We used a machine-learned model to estimate what the named method would give for every value below; these are not calculations or measurements. Some random noise has been added.

The pair dissociation energy (energy needed to split the neutral pair into isolated neutral defects) that ML-predicted HSE06 assigns to vanadium occupying one Ge site as a nearest neighbour of Cr on the Si sublattice in SiGe, ordered as zinc blende (the real alloy is random) is 3.0 eV.
Density functional theory with ML-predicted r2SCAN puts the relaxed film-substrate work of separation for the Cu(001)-on-rock salt-type ZrC(110) interface carrying 7.0e14 B atoms per square centimetre (remark: not checked against measurements) at 2.1 J/m2.
What does ML-predicted HSE06 give for the binding energy (drop in energy from two distant neutral defects to one neutral pair) of a defect pair in SiGe, ordered as zinc blende (the real alloy is random) with Ga at a site normally held by Ge next to W on the Si sublattice? 0.3 eV.
Q: What is the ML-predicted HSE06 defect-defect binding energy for a complex of the W interstitial and C substituting for O at nearest-neighbour separation in β-Ga2O3 (remark: all defects neutral)? A: 4.52 eV.
The entry for an adsorbed vanadium atom next to Sb substituting for Mo in monolayer MoTe2 records the ML-predicted HSE06 complex binding energy (sum of the two neutral formation energies minus that of the neutral pair) as 2.4 eV.
For Sb occupying one Si site placed at the Ca5Ge3-on-Si(110) interface (remark: an idealized interface), the ML-predicted r2SCAN segregation energy (final minus initial energy as the dopant leaves the semiconductor interior for the best interface site) is about -1.3 eV.
If ML-predicted r2SCAN+rVV10 is used for Pt(001) in contact with Hf-ended orthorhombic perovskite-type SrHfO3(010) across an interface containing 3/4 ML of H (remark: this method failed a lab check: a work of adhesion's change between two substrates), the resulting relaxed separation work is about 1.1 J/m2.
